Surrogate-model predictions

{"formula": "Cu2O", "case": "-1 state of interstitial As atoms, cuprite", "xc": "ML-estimated HSE06", "migration barrier [eV]": 0.73}